Machine-learning estimates, not calculations

1. 2H-MoS2 (space group P6_3/mmc, no. 194), B substituting for Mo paired with O substituting for S: surrogate HSE06 binding energy (positive if they attract) (B_Mo(0) + O_S(0) → B_Mo–O_S(0)) 0.28 eV
2. ordered Hf0.5Zr0.5O2 (space group Pc, no. 7), B substituting for Hf paired with N at an interstitial site, atomically ordered alloy: surrogate HSE06 (remark: shallow levels aren't counted) transition level above valence band (+1/0) 2.63 eV
3. 4H-SiC (space group P6_3mc, no. 186), O substituting for C paired with Cu at an interstitial site: surrogate HSE06 (remark: shallow levels aren't counted) transition level above valence band (0/-1) 3.03 eV
4. alpha-quartz SiO2 (space group P3221), vacancy of Si next to interstitial F: ML-predicted HSE06 (remark: shallow levels aren't counted) transition level above valence band (+1/0) 1.54 eV
5. Ge, Cr_i migration, q = 0: ML-r2SCAN migration barrier 0.52 eV
6. polar orthorhombic HfO2 (space group Pca2_1, no. 29), Ca substituting for Hf paired with La substituting for Hf: ML-estimated HSE06 binding energy (positive if they attract) (Ca_Hf(0) + La_Hf(0) → Ca_Hf–La_Hf(0)) 0.65 eV
7. Rh (space group Fm-3m), He migration by the interstitial mechanism, fcc: surrogate r2SCAN migration barrier 0.3 eV
8. hexagonal BN, Cl substituting for N paired with K at an interstitial site: estimated HSE06 binding energy (positive if they attract) (Cl_N(0) + K_i(-1) → Cl_N–K_i(-1)) 3.01 eV
9. GaN, F substituting for N paired with a native N interstitial: ML-predicted HSE06 binding energy (positive if they attract) (between neutral defects) 2.71 eV
10. 2H-WSe2 (space group P63/mmc), Li on W's site next to Nb on W's site: ML-estimated HSE06 binding energy (positive if they attract) (between neutral defects) 0.72 eV
11. GaAs, As-on-Ga antisite paired with Sr substituting for Ga: ML-HSE06 (remark: shallow levels aren't counted) transition level above valence band (0/-1) 1.07 eV
12. monoclinic Ga2O3, Mg substituting for Ga paired with P substituting for O: ML-HSE06 (remark: shallow levels aren't counted) transition level above valence band (+5/+4) 0.82 eV
13. tetragonal SrTiO3, Fe substituting for Ti paired with F at an interstitial site: estimated HSE06 binding energy (positive if they attract) (Fe_Ti(+1) + F_i(-1) → Fe_Ti–F_i(0)) 0.26 eV
14. sapphire (Al2O3), C substituting for Al paired with Ni at an interstitial site: surrogate HSE06 binding energy (positive if they attract) (between neutral defects) 2.69 eV
15. AlN, Y substituting for Al paired with Cr at an interstitial site: surrogate HSE06 (remark: shallow levels aren't counted) transition level below conduction band (+3/+2) 5.08 eV
16. MgO, Y_i migration, q = +1: ML-r2SCAN migration barrier 1.35 eV
17. InGaZnO4 (space group P2/m, no. 10), vacant In site paired with a vacant Zn site, atomically ordered alloy: estimated HSE06 binding energy (positive if they attract) (between neutral defects) 1.17 eV
18. C (space group Fd-3m), Cl on C's site next to S on C's site: ML-predicted HSE06 binding energy (positive if they attract) (Cl_C(+1) + S_C(+2) → Cl_C–S_C(+3)) -0.75 eV
19. monoclinic ZrO2 (space group P21/c), Cl on O's site next to S on O's site: ML-estimated HSE06 (remark: shallow levels aren't counted) transition level above valence band (+1/0) 4.82 eV
20. In2O3 (space group Ia-3), C migration by the vacancy mechanism, bixbyite, on O's site, paired with a vacancy of O, charge 0: ML-predicted r2SCAN migration barrier 1.96 eV
21. GaSb, Cr at an interstitial site paired with Ni at an interstitial site: ML-HSE06 binding energy (positive if they attract) (Fermi level at the conduction band's bottom) 0.26 eV
22. bixbyite Sc2O3 (space group Ia-3, no. 206), migration of the Fe_Sc–Vac_Sc pair, q = -3: ML-HSE06 migration barrier 2.31 eV
23. InP, Au_i migration, q = +1: ML-predicted r2SCAN migration barrier 0.61 eV
24. ZnSe, Ga substituting for Se paired with Te substituting for Se: ML-predicted HSE06 binding energy (positive if they attract) (Ga_Se(+3) + Te_Se(0) → Ga_Se–Te_Se(+3)) 0.25 eV
25. β-Si3N4 (space group P63/m), Zn on Si's site next to a vacancy of N: surrogate HSE06 binding energy (positive if they attract) (between neutral defects) 4.82 eV
26. zinc blende BAs, P substituting for B paired with C at an interstitial site: ML-HSE06 (remark: shallow levels aren't counted) transition level above valence band (+2/+1) 0.72 eV
27. GaP, Mo substituting for Ga paired with N substituting for P: ML-predicted HSE06 (remark: shallow levels aren't counted) transition level below conduction band (+1/0) 1.12 eV
28. hafnon (HfSiO4), B substituting for Si paired with F at an interstitial site: surrogate HSE06 (remark: shallow levels aren't counted) transition level above valence band (+1/0) 0.57 eV
29. ordered zinc blende Si0.5Ge0.5 (space group F-43m, no. 216), I_i migration, q = -1: estimated HSE06 migration barrier 1.47 eV
30. hexagonal GeO2, O-on-Ge antisite paired with Cl at an interstitial site: ML-predicted HSE06 binding energy (positive if they attract) (O_Ge(-2) + Cl_i(-1) → O_Ge–Cl_i(-3)) 1.26 eV
31. zircon-type ZrSiO4, Be substituting for Si paired with a vacant Zr site: ML-estimated HSE06 (remark: shallow levels aren't counted) transition level below conduction band (-3/-4) 4.02 eV
32. bulk 2H-WS2 (space group P6_3/mmc, no. 194), Mo_i migration, q = 0: surrogate r2SCAN migration barrier 1.46 eV